Properties predicted by machine learning for known or invented materials (not simulated directly):

[ML-r²SCAN] Sr2La2O5(100) surface (Cmce): ionization energy = 3.69 eV
[ML-r²SCAN] CuCoSi2O6(001) surface (Cm): ionization energy = 5.74 eV
[ML-r²SCAN] Mg3Sc2SnO8(113) surface (P2/m): ionization energy = 5.96 eV
[ML-r²SCAN] NO2F(100) surface (P21/c): ionization energy = 8.89 eV
[ML-r2SCAN+rVV10] Mg2Cd2Te3Se (Cm), (010) surface: ionization energy = 5.91 eV
[ML-r²SCAN] Sc2Si6Ge3N14 (Pbca), (001) surface: ionization energy = 5.54 eV
[ML-r²SCAN] NaAu3Se2 (C2/m), (001) surface: ionization energy = 4.31 eV
[ML-r2SCAN+rVV10] Zn2P2S5(01-12) surface (P-3m1): ionization energy = 5.40 eV